Estimated by a model fitted to DFT

C2/m Ni3Sn4(001) on Pm-3m ThRh3(111) was studied in ML-estimated r²SCAN+rVV10, where its interfacial work of separation equals 3 J/m^2. Within ML-estimated r²SCAN+rVV10, the MAX-phase Zr2InN(10-10)/tetragonal Ba4As2O(001) interface (remark: this method failed a lab check: work of separation) is found to have an interfacial work of separation of 1.1 J/m^2. Within ML-estimated r²SCAN+rVV10, the cubic LaRh2(100)/tetragonal Hf2Ge(101) interface is found to have an interfacial work of separation of 3.7 J/m^2. Within ML-estimated r²SCAN+rVV10, the Ir(111)/Co2Si-structured Ni2Si(100) interface (remark: this method has passed no lab check, and failed one on pairs that react) is found to have an interfacial work of separation of 4.2 J/m^2. Within ML-estimated r²SCAN+rVV10, Ce(111) on TiO2(001) (anatase structure) (remark: this method failed a lab check: a work of adhesion's change between two substrates) is found to have an interfacial work of separation of 2.4 J/m^2. Within ML-estimated r²SCAN+rVV10, P63/mmc Ti(10-11) on Pnma Cs2S(100) (remark: this method failed a lab check: work of separation) is found to have an interfacial work of separation of 0.8 J/m^2. the cubic Nb3Ge(111)/rhombohedral KLaO2(0001) interface was studied in ML-estimated r²SCAN+rVV10 (remark: this method failed a lab check: work of separation), where its interfacial work of separation equals 0.5 J/m^2. Within ML-estimated r²SCAN+rVV10, Fm-3m Rh2P(110) on P63/mmc Ti3Al(0001) is found to have an interfacial work of separation of 4.3 J/m^2. the cubic YMg(110)/tetragonal Nb4O5(100) interface was studied in ML-estimated r²SCAN+rVV10, where its interfacial work of separation equals 2.9 J/m^2. Within ML-estimated r²SCAN+rVV10, the L12 ThRh3(100)/fcc Co(111) interface is found to have an interfacial work of separation of 4.1 J/m^2. Within ML-estimated r²SCAN+rVV10, the tetragonal Tb2O2Te(101)/trigonal CaMg2As2(0001) interface is found to have an interfacial work of separation of 0.9 J/m^2. Within ML-estimated r²SCAN+rVV10, the hexagonal NbSe2(0001)/orthorhombic FeSe2(001) interface (remark: this method failed a lab check: work of separation) is found to have an interfacial work of separation of 0.6 J/m^2. the C15 MgCu2(100)/orthorhombic TiSi(110) interface was studied in ML-estimated r²SCAN+rVV10, where its interfacial work of separation equals 2.6 J/m^2. Within ML-estimated r²SCAN+rVV10, the fcc Rh(100)/hexagonal BeO(11-20) interface (remark: this method failed a lab check: work of separation) is found to have an interfacial work of separation of 1 J/m^2. Within ML-estimated r²SCAN+rVV10, Sr(001) on MgTiO3(10−14) (ilmenite structure) (remark: this method failed a lab check: a work of adhesion's change between two substrates) is found to have an interfacial work of separation of 1 J/m^2. Within ML-estimated r²SCAN+rVV10, the orthorhombic AuSn4(001)/hexagonal BN(0001) interface (remark: this method failed a lab check: work of separation) is found to have an interfacial work of separation of 0.3 J/m^2. the tetragonal HfO2(001)/orthorhombic Si2N2O(110) interface was studied in ML-estimated r²SCAN+rVV10, where its interfacial work of separation equals 2.8 J/m^2. Within ML-estimated r²SCAN+rVV10, F-43m YPtSb(100) on P42/m PdS(001) is found to have an interfacial work of separation of 2 J/m^2. Within ML-estimated r²SCAN+rVV10, the tetragonal MoO2(100)/β′-NbRu(101) interface is found to have an interfacial work of separation of 2.8 J/m^2. Within ML-estimated r²SCAN+rVV10, P63/mmc Nd(0001) on Im-3m Mo(110) is found to have an interfacial work of separation of 3.3 J/m^2. Within ML-estimated r²SCAN+rVV10, the C15 YPt2(100)/rhombohedral MoB2(10-14) interface is found to have an interfacial work of separation of 3 J/m^2. P4/nmm ZrSiS(001) on P63/mmc Ti(0001) was studied in ML-estimated r²SCAN+rVV10, where its interfacial work of separation equals 3 J/m^2. I4/mmm Mn2Au(001) on Pnma BaCl2(001) was studied in ML-estimated r²SCAN+rVV10 (remark: this method failed a lab check: work of separation), where its interfacial work of separation equals 0.5 J/m^2. Within ML-estimated r²SCAN+rVV10, Im-3m W(110) on Fm-3m GdSb(100) is found to have an interfacial work of separation of 3 J/m^2.